Surrogate-model predictions

Crystal  Functional  Remark  Work of separation [J/m²]
PdHg(111) on TaN(11-20) [P-62m]  ML-estimated r²SCAN+rVV10  -  1.58
V2AlC(0001) on Cu3VS4(110)  ML-estimated r²SCAN+rVV10  this method failed a lab check: work of separation  2.83